NiBi4 (R-3m) by ML-r²SCAN+rVV10 => reflectance (650 nm) 64.4 %
Ni2RhSb (I-4m2) by ML-r2SCAN => reflectance (650 nm) 59.3 %
Hf2ZnMg2 (C2/m) by ML-r2SCAN => reflectance (650 nm) 57.5 %
Dy3Cu6Rh2 (Im-3m) by ML-r2SCAN => reflectance (650 nm) 58.0 %
Hf2ZnInPd2 (P4/mmm) by ML-r2SCAN => reflectance (650 nm) 54.4 %
Ti4MnB5 (P4/mmm) by ML-r2SCAN => reflectance (650 nm) 50.3 %
NbGa3B2 (Pm) by ML-r2SCAN => reflectance (650 nm) 55.0 %
Ca5BiZn6 (Cmmm) by ML-r2SCAN => reflectance (650 nm) 57.7 %